Estimates from a network trained on simulations for possibly hypothetical materials (not calculations):

Calculations on the (010) surface of Ag2CrSe4 (space group Imma) with ML-r²SCAN+rVV10 yield a work function φ of 5.46 eV.
With ML-r2SCAN, we obtain for the (21-30) surface of Ni5In (space group P6/mmm) a work function φ of 4.39 eV.
With ML-r2SCAN, we obtain for the Li6Ho3InGe5 (110) surface (space group I4/mmm, no. 139) a work function φ of 3.39 eV.
Calculations on the (401) surface of MnRh2Se4 (space group C2/m) with ML-r2SCAN yield a work function φ of 5.12 eV.
With ML-r2SCAN, we obtain for the (012) surface of FeZr (space group Pmma) a work function φ of 3.60 eV.
With ML-r2SCAN, we obtain for the Ti6Al7 (01-12) surface (space group R-3m, no. 166) a work function φ of 4.04 eV.
With ML-r2SCAN, we obtain for the Ce6SbO12 (11-23) surface (space group R-3, no. 148) a work function φ of 3.25 eV.
With ML-r2SCAN, we obtain for the (10-11) surface of Hf5In3Si (space group P63/mcm) a work function φ of 3.89 eV.
Calculations on the HfMn (111) surface (space group Pm-3m, no. 221) with ML-PBEsol yield a work function φ of 3.72 eV.
With ML-r²SCAN+rVV10, we obtain for the NaPt3Co5Sn (0001) surface (space group R-3m, no. 166) a work function φ of 2.75 eV.
With ML-r2SCAN, we obtain for the Ti3Tc2Ru (111) surface (space group Cmmm, no. 65) a work function φ of 4.05 eV.
Calculations on the Mg2Al7 (0001) surface (space group P-31m, no. 162) with ML-r2SCAN yield a work function φ of 3.81 eV.